Estimates for ideal, clean interfaces

Fm-3m Th(100) on Fm-3m NaF(100)
functional: ML-r2SCAN+rVV10
remark: this method failed a lab check: work of separation
work of separation: 0.36 J/m²

film of MoO2(101) [P42/mnm] on SnO2(100) [P42/mnm]
functional: ML-r2SCAN+rVV10
remark: this method failed a lab check: work of separation
work of separation: 2.42 J/m²

film of ScAl3(110) [Pm-3m] on CuAl2(110) [I4/mcm]
functional: ML-r2SCAN+rVV10
work of separation: 2.56 J/m²

P63/mmc Ru(10-11) on R-3m RbHoS2(0001)
functional: ML-r2SCAN+rVV10
remark: this method failed a lab check: work of separation
work of separation: 0.42 J/m²

film of Dy(0001) [P63/mmc] on Sc4C3(110) [I-43d]
functional: ML-r2SCAN+rVV10
remark: this method failed a lab check: work of separation
work of separation: 2.57 J/m²

film of BaAgP(11-20) [P63/mmc] on MgAl2O4(110) [Fd-3m]
functional: ML-r2SCAN+rVV10
work of separation: 1.22 J/m²

I4/mmm NbGa3(001) on P-6m2 NbN(10-10)
functional: ML-r2SCAN+rVV10
work of separation: 2.04 J/m²

film of V3B2(201) [P4/mbm] on Sc2Te3(001) [Fddd]
functional: ML-r2SCAN+rVV10
remark: this method failed a lab check: work of separation
work of separation: 1.79 J/m²

I4/mcm Mo2B(101) on Fm-3m PbSe(110)
functional: ML-r2SCAN+rVV10
remark: this method failed a lab check: work of separation
work of separation: 2.04 J/m²

P42/mnm RuO2(101) on I-4 InPS4(100)
functional: ML-r2SCAN+rVV10
remark: this method failed a lab check: work of separation
work of separation: 0.6 J/m²

film of TiRu(100) [Pm-3m] on PdCoO2(0001) [R-3m]
functional: ML-r2SCAN+rVV10
work of separation: 5.88 J/m²

film of RbBr(100) [Fm-3m] on Ca3PN(100) [Pm-3m]
functional: ML-r2SCAN+rVV10
work of separation: 0.42 J/m²

P-6m2 WN(10-10) on P21/c Co2Al9(011)
functional: ML-r2SCAN+rVV10
work of separation: 2 J/m²

film of Cu2CdGeTe4(001) [I-42m] on AgGaSe2(101) [I-42d]
functional: ML-r2SCAN+rVV10
work of separation: 0.44 J/m²

CuPd(110) on BeAl2O4(100) (olivine structure)
functional: ML-r2SCAN+rVV10
remark: this method failed a lab check: a work of adhesion's change between two substrates
work of separation: 1.56 J/m²

film of MoC(10-11) [P-6m2] on Ba2ZrO4(001) [I4/mmm]
functional: ML-r2SCAN+rVV10
remark: this method failed a lab check: work of separation
work of separation: 0.88 J/m²

P6322 Ni3N(0001) on P-3m1 Sm2O2S(0001)
functional: ML-r2SCAN+rVV10
remark: this method failed a lab check: work of separation
work of separation: 1.84 J/m²

film of Co2MnSi(110) [Fm-3m] on CaP(10-10) [P-62m]
functional: ML-r2SCAN+rVV10
remark: this method failed a lab check: work of separation
work of separation: 2.17 J/m²

film of Re(10-11) [P63/mmc] on Ge(100) [Fd-3m]
functional: ML-r2SCAN+rVV10
remark: this method failed a lab check: work of separation
work of separation: 3.3 J/m²

film of YSi2(10-11) [P6/mmm] on HfC(100) [Fm-3m]
functional: ML-r2SCAN+rVV10
work of separation: 1.73 J/m²

Ce(001) on a wolframite-structured MgWO4(010) substrate
functional: ML-r2SCAN+rVV10
remark: this method failed a lab check: a work of adhesion's change between two substrates
work of separation: 1.97 J/m²

Pbcn Rh2O3(010) on Fm-3m LiCl(100)
functional: ML-r2SCAN+rVV10
work of separation: 0.78 J/m²

film of Te(10-10) [P3121] on BaS(100) [Fm-3m]
functional: ML-r2SCAN+rVV10
work of separation: 0.39 J/m²

film of ScAlN2(100) [Pmc21] [wurtzite (11-20)] on FeP2(001) [Pnnm]
functional: ML-r2SCAN+rVV10
work of separation: 2.73 J/m²